ML estimates

- a-Se-S-As-Si (22 at.% S, 17 at.% As and 9 at.% Si, balance Se): ML-HSE06 (remark: a learned potential made the glass) predicted band gap excluding tail states 2.51 eV
- Ir2Pt3P10 (P21/c), (100) surface: ML-r²SCAN surface formation energy 1.58 J m-2
- silver lead selenide Ag2PbSe3 (No. 36): ML-r²SCAN bulk modulus K 43.5 GPa
- cesium lead germanide Cs2PbGe (No. 110): ML-HSE06 predicted band gap E_g 1.20 eV
- body-centered cubic V, isolated Cr solute atom: ML-r²SCAN enthalpy of dissolution of the solute from its elemental form -0.02 eV
- PbZrF6 (Cmme), interstitial Zr, in the growth that favours it most: ML-r2SCAN with HSE06 band edges (remark: further charges may be stable) defect formation energy E^f for a mid-gap Fermi level -0.23 eV
- cobalt tantalum oxide CoTaO4 (No. 65), (100) face, from the bulk band edges: ML-HSE06 ionisation energy 8.40 eV
- 1L-MoTe2 contacted by Pt(111): ML-r2SCAN+rVV10 unrelaxed W_sep 1.41 J m-2
- calcium palladium germanide Ca3Pd4Ge4 (No. 217): ML-r²SCAN predicted band gap E_g 0.00 eV
- Sc3GeC (Cmcm), (023) surface: ML-r²SCAN r²SCAN adsorption energy of H -1.30 eV
- NiTi2O6 (P42/mnm): ML-r2SCAN+rVV10 shear elastic modulus 107 GPa
- magnesium zirconium beryllium boride Mg3ZrBe2B26 (No. 2): ML-r2SCAN+rVV10 shear elastic modulus 154 GPa
- CoAl(110) on Hf-ended SrHfO3(010) (orthorhombic perovskite structure): ML-r2SCAN+rVV10 (remark: this method failed a lab check) interface separation energy 1.38 J m-2
- amorphous aluminum tantalum strontium germanium oxide (Al0.63Ta0.23Sr0.08Ge0.06O1.72): an ML model of a learned potential density ρ 4.54 g/cm3
- Zn3Al6SiP4Se8 (No. 62), Zn vacancy (V_Zn) diffusion, ion charge: 2, path: the easiest: ML-HSE06 on a learned potential's paths diffusion barrier 0.91 eV
- a-Se-Te-Ga (25 at.% Te and 17 at.% Ga, balance Se): ML-r2SCAN with HSE06's shift (remark: a learned potential made the glass; this method failed a lab check) predicted E_Tauc 0.90 eV
- Ba6Eu4Y5Te15 (P4/mmm): ML-r2SCAN+rVV10 predicted band gap E_g 0.00 eV
- 1L-h-BN contacted by CoSi2(111): ML-r2SCAN+rVV10 with HSE06 band edges (remark: this method failed a lab check) n-type barrier height 3.82 eV
- junction between β-(AlxGa1−x)2O3 (x = 0.375) and β-(InxGa1−x)2O3 (x = 0.125), strained to β-Al1.5In0.5O3 (−201): an ML model of a dielectric-dependent hybrid + SOC (remark: this method failed a lab check) barrier height for electrons going from β-Al0.75Ga1.25O3 to β-In0.25Ga1.75O3 -0.60 eV
- rubidium sodium nickel bromide RbNaNiBr4 (No. 11): ML-HSE06 predicted band gap E_g 3.55 eV
- amorphous In59Al23Mg18 oxide: ML-r2SCAN+rVV10 (remark: a learned potential made the glass) density ρ 5.57 g/cm3
- scandium tantalum boride ScTa2B6 (No. 191): ML-r²SCAN bulk modulus K 278 GPa
- YNp2 intermetallic (No. 65), interchange of one Y atom and one Np atom, charge: 0: ML-r²SCAN ΔE for site exchange of a nearby atom pair 0.24 eV
- amorphous zirconium titanium lead oxide (Zr0.56Ti0.27Pb0.17O1.83): ML-r2SCAN+rVV10 (remark: a learned potential made the glass) density ρ 5.67 g/cm3